Compound & Symmetry & System & Method & Remark & Result \\
\hline
Co$_3$LaO$_6$ & Cmcm, No. 63 & - & ML-DFT (r2SCAN) & - & hole mass 4 mₑ \\
In$_9$Rh$_2$Sc$_{18}$Tc$_3$Ti$_3$V$_3$ & C2/m, No. 12 & - & ML-DFT (r2SCAN) & - & ρ(300 K) 153 uOhm cm \\
AlSi3P & Pmmn & temperature: 300 & ML-DFT (r2SCAN) & - & isotopically pure average lattice thermal conductivity at 300 K (r2SCAN, BTE) 46 W m⁻¹ K⁻¹ \\
AgCd$_2$InSe$_4$ & I$\bar{4}$2m, No. 121 & substitutional nitrogen on the selenium site, Δμ at the growth limit of lowest defect ΔH$_f$ & ML-r2SCAN+rVV10 with HSE06 band edges & further charges may be stable & formation energy ΔE$_f$ with the Fermi level at the center of the bandgap 3.8 eV \\
K3Na3Ag2O4 & Imm2 & - & ML-DFT (r2SCAN) & - & clamped-ion permittivity ε$_∞$ computed with the r2SCAN functional 3.4 \\
bilayer NbCrSe$_5$ & - & - & ML-r2SCAN+rVV10 & this method failed a lab check & interlayer separation energy 0.41 J/m2 \\
Pb2TiO6 & Pbcn & - & ML-DFT (r2SCAN) & - & bulk modulus B 152 GPa \\
Ni$_3$O$_8$P$_2$ & R$\bar{3}$m, No. 166 & - & ML-r2SCAN+U & - & bulk modulus B 161 GPa \\
Ag$_3$PRb$_6$S$_8$ & Pna2$_1$, No. 33 & - & ML-r2SCAN+rVV10 & - & bulk modulus B 22 GPa \\
Zr$_3$Au/F-terminated diamond(001) Schottky contact & - & - & ML-r2SCAN with HSE06 band edges & this method failed a lab check & Schottky barrier to the conduction band 0.4 eV \\
Sr3(BO3)P & P63/mmc & (0001) surface, from the bulk band edges & ML-DFT (r2SCAN) & - & ionisation energy 5.4 eV \\
NiNb–SiO$_2$ interface & - & - & ML-DFT (r2SCAN) & a learned potential made the glass; this method failed a lab check & Φ$_m$,eff 4.1 eV \\
Gd$_2$BiO$_2$(001)/Zn$_3$P$_2$(001) stack & - & - & ML-r2SCAN+rVV10 with HSE06 band edges & this method failed a lab check; 4f levels left out & Schottky barrier to the conduction band 0.7 eV \\
Sc4Rh & I4/m & - & ML-r2SCAN+rVV10 & - & G 31 GPa \\
Al$_2$CoMo & Cmcm, No. 63 & - & ML-r2SCAN, quasi-harmonic to first order & - & average linear CTE at 300 K (r2SCAN) 8 ppm/K \\
Hf$_7$MoSi$_8$V$_7$Zr & Pnma, No. 62 & - & ML-DFT (r2SCAN) & without LO-TO splitting & ω$_{max}$(Γ) 431 1/cm \\